# Approximate values from a learned model for materials that may not exist (not first-principles results)

Calculations on K₂NpInSi₂Se₆ in P1̄, no. 2 with ML-r2SCAN+rVV10 yield a valence-band separation Ev1 − Ev2 within the VBM spin channel of 0.075 eV.
Calculations on K₂LuPuS₄ in P2/m, no. 10 with ML-r2SCAN+rVV10 yield a valence-band separation Ev1 − Ev2 within the VBM spin channel of 0.178 eV.